Estimated by a model fitted to DFT

Ru2Si(100) [Pnma]/Sr3GeO(100) [Pnma] interface
functional: surrogate r2SCAN+rVV10
remark: this method failed a lab check: work of separation
work of separation per unit area: 2.24 J/m^2

Fm-3m Cu(100) on F-43m ZnS(111)B
functional: surrogate r2SCAN+rVV10
remark: this method failed a lab check: work of separation
work of separation per unit area: 1.37 J/m^2

Rh(001)/YTaO4(−111) (M′-fergusonite structure)
functional: surrogate r2SCAN+rVV10
remark: this method failed a lab check: a work of adhesion's change between two substrates
interface separation energy: 1.39 J/m^2

ThNi2(10-11) [P6/mmm]/Er(10-11) [P6_3/mmc] interface
functional: surrogate r2SCAN+rVV10
work of separation per unit area: 2.81 J/m^2

P63/mmc Hf(0001) on P63/mmc Na3P(0001)
functional: surrogate r2SCAN+rVV10
remark: this method failed a lab check: work of separation
work of separation per unit area: 0.89 J/m^2

Ra(100) [Im-3m]/BaSnO3(100) [Pm-3m] interface
functional: surrogate r2SCAN+rVV10
remark: this method failed a lab check: work of separation
work of separation per unit area: 1.91 J/m^2

ZrRh3(110) [Pm-3m]/LaZn(100) [Pm-3m] interface
functional: surrogate r2SCAN+rVV10
work of separation per unit area: 4.33 J/m^2

Al2O3(01-12) [R-3c]/TlAgTe(100) [Pnma] interface
functional: surrogate r2SCAN+rVV10
work of separation per unit area: 0.53 J/m^2